Surrogate-model predictions

## t-ZrO2(001)/orthorhombic perovskite KNbO3(100)
estimated r2SCAN+rVV10 results
W_sep: 0.68 J m-2

## tetragonal BiOCl(001)/tetragonal Cu2CdSnS4(001)
estimated r2SCAN+rVV10 results
W_sep: 0.38 J m-2